Surrogate-model predictions

- theta-alumina, P-vacancy pair (P(O)–V(Al)): ML-predicted HSE06 hybrid DFT (remark: shallow levels aren't counted) (4−/3−) defect level below the bottom of the conduction band 1.81 eV
- wurtzite gallium nitride, Al-Na pair (Al(Ga)–Na(Ga)): estimated HSE06 hybrid DFT (remark: shallow levels aren't counted) (2−/−) defect level below the bottom of the conduction band 2.07 eV
- monoclinic hafnium oxide, La-N pair (La(Hf)–N(i)): estimated HSE06 hybrid DFT (remark: shallow levels aren't counted) (2−/−) defect level below the bottom of the conduction band 2.82 eV
- rutile SnO2 (space group P42/mnm), Cl on O's site next to interstitial Cu: estimated HSE06 hybrid DFT (remark: shallow levels aren't counted) (2+/3+) defect level below the bottom of the conduction band 1.74 eV
- wurtzite AlN (space group P63mc), Mn on Al's site next to O on N's site: ML-HSE06 hybrid DFT (remark: shallow levels aren't counted) (2−/−) defect level below the bottom of the conduction band 0.07 eV
- fluorite calcium fluoride, N-Sr pair (N(F)–Sr(Ca)): surrogate HSE06 hybrid DFT (remark: shallow levels aren't counted) (+/2+) defect level below the bottom of the conduction band 7.2 eV
- α-quartz GeO2 (space group P3121), vacancy of Ge next to a vacancy of Ge: ML-estimated HSE06 hybrid DFT (remark: shallow levels aren't counted) (2−/−) defect level below the bottom of the conduction band 1.99 eV
- beta-silicon nitride (space group P6_3/m, No. 176), Be-O pair (Be(i)–O(i)): ML-predicted HSE06 hybrid DFT (remark: shallow levels aren't counted) (+/2+) defect level below the bottom of the conduction band 4.98 eV
- cubic Y2O3 (space group Ia-3), Ca on Y's site next to In on Y's site: estimated HSE06 hybrid DFT (remark: shallow levels aren't counted) (2−/−) defect level below the bottom of the conduction band 0.15 eV
- monoclinic zirconia, F-N pair (F(i)–N(i)): estimated HSE06 hybrid DFT (remark: shallow levels aren't counted) (3−/2−) defect level below the bottom of the conduction band 1.35 eV
- alpha-quartz silica, C-Te pair (C(Si)–Te(O)): ML-predicted HSE06 hybrid DFT (remark: shallow levels aren't counted) (0/+) defect level below the bottom of the conduction band 5.62 eV
- rhombohedral lanthanum aluminate (space group R-3c, No. 167), Lu-W pair (Lu(Al)–W(La)): surrogate HSE06 hybrid DFT (remark: shallow levels aren't counted) (+/2+) defect level below the bottom of the conduction band 2.31 eV
- zinc blende aluminum arsenide, W-Cr pair (W(Al)–Cr(i)): ML-HSE06 hybrid DFT (remark: shallow levels aren't counted) (+/2+) defect level below the bottom of the conduction band 1.33 eV
- bixbyite indium oxide (space group Ia-3, No. 206), Na-Si pair (Na(In)–Si(In)): estimated HSE06 hybrid DFT (remark: shallow levels aren't counted) (−/0) defect level below the bottom of the conduction band 1.61 eV
- magnesium oxide (space group Fm-3m, No. 225), Cl-vacancy pair (Cl(O)–V(O)): ML-estimated HSE06 hybrid DFT (remark: shallow levels aren't counted) (2+/3+) defect level below the bottom of the conduction band 4.24 eV
- β-Ga2O3 (space group C2/m), Mo on Ga's site next to N on O's site: ML-HSE06 hybrid DFT (remark: shallow levels aren't counted) (+/2+) defect level below the bottom of the conduction band 1.95 eV
- zinc blende Si0.5Ge0.5, Ag-B pair (Ag(Ge)–B(Ge)), ordered alloy: surrogate HSE06 hybrid DFT (remark: shallow levels aren't counted) (−/0) defect level below the bottom of the conduction band 0.88 eV
- 2H-tungsten diselenide, B-Te pair (B(W)–Te(Se)): estimated HSE06 hybrid DFT (remark: shallow levels aren't counted) (2−/−) defect level below the bottom of the conduction band 0.71 eV
- 4H-silicon carbide, Al-F pair (Al(C)–F(i)): ML-HSE06 hybrid DFT (remark: shallow levels aren't counted) (0/+) defect level below the bottom of the conduction band 1.85 eV
- zinc blende ZnS (space group F-43m, No. 216), Ti-vacancy pair (Ti(Zn)–V(S)): estimated HSE06 hybrid DFT (remark: shallow levels aren't counted) (0/+) defect level below the bottom of the conduction band 1.45 eV
- anatase titanium dioxide (space group I4_1/amd, No. 141), F-Sc pair (F(O)–Sc(Ti)): ML-estimated HSE06 hybrid DFT (remark: shallow levels aren't counted) (0/+) defect level below the bottom of the conduction band 2.91 eV
- HfZrO4 (space group Pc), Re on Hf's site next to Si on Zr's site, an ordered alloy: ML-HSE06 hybrid DFT (remark: shallow levels aren't counted) (−/0) defect level below the bottom of the conduction band 1.03 eV
- diamond cubic silicon (space group Fd-3m, No. 227), Fe-Mn pair (Fe(i)–Mn(i)): ML-estimated HSE06 hybrid DFT (remark: shallow levels aren't counted) (+/2+) defect level below the bottom of the conduction band 0.8 eV
- cubic scandium oxide (space group Ia-3, No. 206), Ta-H pair (Ta(Sc)–H(i)): ML-HSE06 hybrid DFT (remark: shallow levels aren't counted) (−/0) defect level below the bottom of the conduction band 0.52 eV
- 2H-molybdenum disulfide (space group P6_3/mmc, No. 194), Na-Na pair (Na(Mo)–Na(Mo)): ML-HSE06 hybrid DFT (remark: shallow levels aren't counted) (2−/−) defect level below the bottom of the conduction band 1.14 eV
- IGZO (space group P2/m, No. 10), Sc-vacancy pair (Sc(Zn)–V(In)), ordered alloy: estimated HSE06 hybrid DFT (remark: shallow levels aren't counted) (−/+) defect level below the bottom of the conduction band 1.96 eV
- cubic diamond (carbon), Ti-vacancy complex (Ti(C)–V(C)): ML-HSE06 hybrid DFT (remark: shallow levels aren't counted) (−/0) defect level below the bottom of the conduction band 3.21 eV
- hafnon (hafnium silicate), Cu-Ga pair (Cu(Si)–Ga(Si)): surrogate HSE06 hybrid DFT (remark: shallow levels aren't counted) (0/+) defect level below the bottom of the conduction band 6.77 eV
- hexagonal lanthanum oxide, Hf-Sb pair (Hf(La)–Sb(La)): surrogate HSE06 hybrid DFT (remark: shallow levels aren't counted) (−/+) defect level below the bottom of the conduction band 1.24 eV